Estimates for ideal, clean interfaces

When I4/mmm Pt2Si(100) on P63/mcm Hf5Ge3(10-11) is calculated with estimated r2SCAN+rVV10, the work of separation is 3.47 J m⁻².

When tetragonal AlGaAs₂(001) [zincblende (100)] with an orthorhombic CrB₄(100) overlayer is calculated with estimated r2SCAN+rVV10 (remark: this method failed a lab check: work of separation), the work of separation is 3.16 J m⁻².

We ran estimated r2SCAN+rVV10 on cubic CaS(100) with a hexagonal Co(0001) overlayer (remark: this method failed a lab check: work of separation) and found that its work of separation is 0.99 J m⁻².

When Fm-3m Au(100) on P-3m1 Ni2In3(01-11) is calculated with estimated r2SCAN+rVV10, the work of separation is 2.23 J m⁻².

We ran estimated r2SCAN+rVV10 on rhombohedral CrCl₃(0001) with a cubic SrS(100) overlayer and found that its work of separation is 0.26 J m⁻².

When tetragonal AgGaS₂(101) with a hexagonal VB₂(101̄2) overlayer is calculated with estimated r2SCAN+rVV10 (remark: this method failed a lab check: work of separation), the work of separation is 2.38 J m⁻².

We ran estimated r2SCAN+rVV10 on Pnma Pt2Ge3(100) on Pm-3m TlCl(110) (remark: this method failed a lab check: work of separation) and found that its work of separation is 0.89 J m⁻².

We ran estimated r2SCAN+rVV10 on rhombohedral KPrO₂(101̄4) with an orthorhombic GdAlO₃(100) overlayer and found that its work of separation is 0.99 J m⁻².

When cubic LaPb₃(110) with a cubic ThRh₃(110) overlayer is calculated with estimated r2SCAN+rVV10, the work of separation is 3.18 J m⁻².

We ran estimated r2SCAN+rVV10 on orthorhombic CaH₂(001) with a rhombohedral KSmS₂(101̄4) overlayer and found that its work of separation is 0.55 J m⁻².

When Pm-3n Mo3Si(100) on I4/mmm TaNi2(001) is calculated with estimated r2SCAN+rVV10, the work of separation is 4.92 J m⁻².

We ran estimated r2SCAN+rVV10 on orthorhombic LaRh(001) with a tetragonal TiAl(101) overlayer and found that its work of separation is 2.61 J m⁻².

When hexagonal Zr(0001) with a tetragonal TaMoN(001) overlayer is calculated with estimated r2SCAN+rVV10, the work of separation is 3.3 J m⁻².

When rhombohedral RbHoO₂(101̄4) with a hexagonal Hf₅Ge₃(0001) overlayer is calculated with estimated r2SCAN+rVV10 (remark: this method failed a lab check: work of separation), the work of separation is 1.68 J m⁻².

We ran estimated r2SCAN+rVV10 on cubic HoTl(111) with a tetragonal Ti₅Se₄(110) overlayer and found that its work of separation is 1.37 J m⁻².

When Fm-3m Al(100) on Pnma NiGe(101) is calculated with estimated r2SCAN+rVV10, the work of separation is 2.75 J m⁻².